Surrogate-model predictions

hexagonal carbon (0001) grown on MgCu2-type HfMo2 (111)
functional: ML-estimated r2SCAN+rVV10
work of separation: 1.34 J/m²